Properties predicted by machine learning for known or invented materials (not calculations):

Formula, Symmetry, Theory, Energy of formation [eV per atom]
ordered RuAl0.375Ga0.625, #2, ML-DFT (r2SCAN), -0.43
KAgCeF6, P-3, ML-r2SCAN+D3, -3.24
Mg6AlBi, Amm2, ML-DFT (r2SCAN), -0.01
VFeBiO6, #15, ML-r2SCAN+U, -1.74